Surrogate-model predictions

N on the O sublattice as a nearest neighbour of one N atom in place of a host O atom in polar orthorhombic HfO2 in Pca21 was studied in ML-estimated HSE06, where its binding energy of the +4 complex equals 2.84 eV.